A fitted model's guesses for real and hypothetical materials (not first-principles results):

We ran ML-PBEsol + SOC on Co<sub>2</sub>PdGa<sub>4</sub> (Fd-3m, no. 227) and found that its resistivity ρ at 300 K is 25.2 micro-ohm cm.

When Nd substituting for Mg (Nd<sub>Mg</sub>) in Mg<sub>3</sub>Se<sub>2</sub>S (Cc, no. 9) is calculated with ML-HSE06 (remark: further charges may be stable; 4f levels left out), the transition level ε(0/−) measured from the VBM is 3.81 eV.

We ran ML-r²SCAN+rVV10 with HSE06 band edges on Fm-3m TiN(100) on Fm-3m SrPo(100) (remark: this method failed a lab check) and found that its φ<sub>Bn</sub> is 0.41 eV.

When Zr at infinite dilution in fcc Ru is calculated with ML-r2SCAN, the impurity solution energy relative to its pure element is -0.72 eV.